DyMoS4Cl [C2/m]
functional: ML-r²SCAN
centre of the most intense infrared absorption band: 379 cm⁻¹

BaAg2CaF6 [P2_1/c]
functional: ML-r²SCAN
stiffness coefficient c11: 75 GPa

LaTlSnS [R-3m]
functional: ML-r2SCAN+rVV10
cohesive energy (E_coh): 4.42 eV per atom

TlCr2O4 [Fd-3m]
functional: ML-r²SCAN
vibrational Helmholtz free energy at 100 K: 65.2 meV/atom

Sc3ZrTc2 [P4/mmm]
functional: ML-r²SCAN
stiffness coefficient c44: 32.1 GPa

LiMg(CO3)(OH) [Pmn2_1]
functional: ML-r²SCAN
electronic polarizability volume: 5.86 Å³ per formula unit

YSc2Hf6Al3 [P4/mmm]
functional: ML-r²SCAN
reflectance at 450 nm: 51.5 %

W2Co21C6 [P3]
functional: ML-r²SCAN
mean acoustic wave velocity: 3.63 km/s

Cr3BO6 [Pnma], at 300 K
functional: ML-r2SCAN+U
phonon thermal conductivity for a grain size of 100 nm: 14.8 W/mK

Ag2BeGeTe4 [I-42m]
functional: ML-r²SCAN
Drude plasma energy (maximum over directions): 0.68 eV

GaSr4Zn2 [Cmmm]
functional: ML-r²SCAN
ν: 0.243

Y2ScIr2 [C2/c]
functional: ML-r²SCAN
reflectance at the dip: 45.0 %

ZnRb(O2)2 [C2/m]
functional: ML-r²SCAN
SOC-corrected formation energy: -0.88 eV per atom

Cr2RuO4F2 [Pnma], at 300 K
functional: ML-r²SCAN
isochoric heat capacity Cv: 2.83 MJ/(m³ K)

La3MgGaS7 [P6_3]
functional: ML-r²SCAN
valence-band hole effective mass within the ab plane: 1.47 m₀

Se6H3Br3O2 [P2_12_12_1]
functional: ML-r2SCAN+rVV10 shifted to the HSE06 gap
Abbe number: 7.8

Pd5O2Bi2 [C2/m]
functional: ML-r²SCAN
energy width ΔE of the hyperbolic window: 0.000 eV

Zn2InTaN4 [Pmn2_1]
functional: ML-r²SCAN
estimated min. direct gap (incl. SOC): 2.39 eV

LaZrSn [P4/nmm]
functional: ML-r²SCAN
SOC-corrected formation energy: -0.66 eV per atom

CaZn8Cu4 [I4/mmm]
functional: ML-r²SCAN
λ at the reflectance dip: 446 nm

Sc3Rh2In3 [P-62m]
functional: ML-r²SCAN
lowest Drude plasma frequency: 3.47 eV

Zr2Cu2Sn [Cmmm]
functional: ML-r²SCAN
rms Fermi velocity ⟨v_F²⟩^(1/2): 3.78 ×10⁵ m/s

Hf3Mg2CS4N4 [P-1]
functional: ML-r2SCAN+rVV10
ρ: 5.76 g/cm^3

Ag2In2TeO3 [Fdd2], at 300 K
functional: ML-r2SCAN+rVV10
isochoric heat capacity Cv: 1.94 MJ/(m³ K)

ZrCaF6 [R-3]
functional: ML-r²SCAN
cohesive energy (E_coh): 5.73 eV per atom

amorphous Zr61Fe31Hf8 oxynitride with 50% N
functional: ML-r2SCAN with HSE06's shift
remark: a learned potential made the glass; this method failed a lab check
index of refraction at 633 nm: 2.541

CoHf2O5 [Cmcm], at 300 K
functional: ML-r2SCAN+U
lattice thermal conductivity: 7.9 W/mK

Mg3Ir2Ga7 [C2/c]
functional: ML-r²SCAN
stiffness coefficient c11: 157 GPa

TbMo2BiO9 [C2/c]
functional: ML-r2SCAN shifted to the HSE06 gap
zero-frequency electronic birefringence Δn(0): 0.060

La4Ce3Te9 [Cm]
functional: ML-r2SCAN+rVV10
total DOS at the Fermi energy: 0.489 per eV per atom

NpBr4F [I4/m]
functional: ML-r2SCAN+rVV10 shifted to the HSE06 gap
estimated onset energy in excess of the band gap Eg: 0.131 eV

Hg2In2Se5 [P-3m1]
functional: ML-r2SCAN+rVV10 shifted to the HSE06 gap
zero-frequency electronic birefringence Δn(0): 0.187